{"compound": "Cs₃Ca₂At₂Cl₅", "space_group": "#139", "method": "ML-r²SCAN+rVV10 shifted to the HSE06 gap", "Abbe number": 28.9}